Estimated by a model fitted to DFT

β-Si<sub>3</sub>N<sub>4</sub>, In-In pair (In<sub>Si</sub>–In<sub>Si</sub>) | estimated HSE06 (remark: shallow levels aren't counted) | charge-state transition level (0/-1) referenced to the VBM 0.68 eV